Estimates from a network trained on simulations for possibly hypothetical materials:

When KCaTmZrSe₆ (#14) is calculated with ML-r²SCAN and r²SCAN+rVV10, the static dielectric constant is 13.4.